RuSi [P2_13] was studied in ML-r2SCAN, quasi-harmonic to first order, where its mean linear thermal expansion at 300 K by r2SCAN equals 5.6 10⁻⁶/K.

Within ML-r²SCAN, Gd2VO4(AsO4) [P2_1] is found to have an energy of formation of -2.88 eV/atom.

amorphous lanthanum titanium oxide (Ti/(La+Ti) = 0.42) was studied in ML-r2SCAN with HSE06's shift (remark: a learned potential made the glass; this method failed a lab check), where its estimated Tauc gap equals 4.63 eV.

amorphous Ta41Al33Hf14Si12 oxide was studied in ML-r2SCAN+rVV10 (remark: a learned potential made the glass), where its density equals 6.10 g/cm³.

The (001) surface of Sr2Cu2Ga3 [C2/m] was studied in ML-r²SCAN, where its surface energy equals 0.72 J/m2.

Within ML-r²SCAN, Ge2ON2 [P6_3/m] (remark: without LO-TO splitting) is found to have a top optical phonon of 1010 cm-1.

CuIn3Si2 [Cmcm] was studied in ML-r2SCAN, quasi-harmonic to first order, where its mean linear thermal expansion at 300 K by r2SCAN equals 16.8 10⁻⁶/K.

O_F in FeF2 [P4_2/mnm] was studied in ML-HSE06 (remark: further charges may be stable), where its transition level above valence band (0/-1) equals 1.71 eV.

Within ML-r²SCAN, the SrGe/GaAs (110) metal-semiconductor junction is found to have an interface energy of -0.26 J/m².

Hf5Al13Ga2 [C2/m] was studied in ML-r²SCAN, where its bulk modulus equals 114 GPa.

Within ML-r²SCAN, BaSiP2 [I-42d] is found to have an electronic permittivity by r2SCAN of 8.8.

Au (111) on Li2SiO3 (100) was studied in ML-r2SCAN+rVV10 with HSE06 band edges, where its electron barrier equals 4.54 eV.

Within ML-r2SCAN with hybrid band edges, a-Ga0.6Zr0.4O1.24As0.31 on a GaN substrate (remark: a learned potential made the glass; this method failed a lab check) is found to have an electron barrier of 0.94 eV.

CaMgS3O3 [C2] was studied in ML-r²SCAN, where its energy of formation equals -1.94 eV/atom.

Within ML-r²SCAN, the (100) surface of ScNiC2 [Amm2] is found to have a work function of 3.21 eV.

Within ML-r²SCAN, KIr2PtGe4 [P4/mmm] is found to have an energy of formation of -0.31 eV/atom.